ML-HSE gives Al2BaSe4 (space group I4/m, no. 87) an estimated bandgap energy of 3.78 eV.

ML-r²SCAN gives ScSF (space group Cmcm) a shear modulus G of 36.5 GPa.

ML-r²SCAN gives NiSO4 (space group C2/c) an electronic contribution to the dielectric constant of 3.11.

ML-r2SCAN+rVV10 with HSE06 band edges predicts that monolayer MoSi2N4 on As(0001) (remark: this method failed a lab check) has an n-type barrier height of 0.87 eV.

ML-r2SCAN+rVV10 predicts that CoAl(110) on C(111) (diamond structure) (remark: this method failed a lab check) has a work of separation (WoS) of 1.77 J/m².

ML-r2SCAN+rVV10 gives amorphous Zn16P8Te50Se26 (remark: a learned potential made the glass) an E-modulus of 21.6 GPa.

ML-r2SCAN+rVV10 gives In3Ni (space group P4_2/mnm, no. 136) a bulk modulus B of 78 GPa.

ML-r2SCAN+rVV10 with HSE06 band edges predicts that Fm-3m KCl(110)/P2_1/c Ca3WO6(010) has a VBM of KCl relative to Ca3WO6 of -1.15 eV.

ML-r²SCAN gives CrBi2O6 (space group Pc, no. 7) a shear modulus G of 26.7 GPa.

ML-HSE predicts that Si4Ge3As2Te3 (space group R3) has an estimated bandgap energy of 1.01 eV.

ML-r²SCAN gives a VIr/BeTe(001) stack an interface energy of 1.50 J/m².

ML-r2SCAN+U gives CuNa2SiO4 (space group Ima2, no. 46) a hole effective mass of 6.3 m0.

ML-r²SCAN predicts that Ni2Ti3Hf3SrAs4 (space group I4/mmm, no. 139) has a ΔE_f of -0.95 eV per atom.

ML-r²SCAN gives SnAlZnSb3 (space group P3m1, no. 156) an estimated bandgap energy of 0.00 eV.

ML-HSE predicts that a Cl-on-S substitution (ClS) in BaGaBS3F2 (space group P6_3/m, no. 176) (remark: further charges may be stable) has a (+/0) charge transition level above the VBM of 3.39 eV.

ML-r2SCAN+rVV10 gives Pnma Ir3Si4(100) grown on Fm-3m Zn2Si(111), coincidence cell 3 (remark: this method failed a lab check) a work of interfacial separation of 2.15 J/m².

ML-r2SCAN+rVV10 predicts that ScHgClO6 (space group P312, no. 149) has a bulk modulus B of 110 GPa.

ML-HSE predicts that a-SiO2–Sc2O3–MgO (62 mol% SiO2, 17 mol% Sc2O3, 21.1 mol% MgO) (remark: a learned potential made the glass) has an estimated band gap including tail states of 5.57 eV.

ML-r2SCAN+rVV10 predicts that Si0.55Al0.37Sr0.08OxNy glass (N/(N+O) = 0.15) (remark: a learned potential made the glass) has a ΔE_f of -2.76 eV per atom.

ML-HSE06+SOC gives the Zn0.25Cd0.5Mg0.25S–In0.125Ga0.875As0.5625P0.4375 heterointerface on a (001) AlAs0.5625P0.4375 substrate (remark: this method failed a lab check) a CBM of In0.125Ga0.875As0.5625P0.4375 relative to Zn0.25Cd0.5Mg0.25S of 0.35 eV.

ML-r2SCAN+rVV10 with HSE06 band edges predicts that a P2_1/m NbSe3(001) contact to F-43m GaN(100) (remark: this method failed a lab check) has an n-type barrier height of 0.74 eV.

ML-r²SCAN gives HfTiZn2 (space group P4/mmm) an unscreened plasma frequency of 2.47 eV.

ML-r²SCAN predicts that a film of crystalline CoW on a-HfO2 (remark: a learned potential made the glass) has a rigid work of separation of 2.91 J/m².

ML-r²SCAN gives a VN/6H-SiC(000-1) stack an interface energy of 0.51 J/m².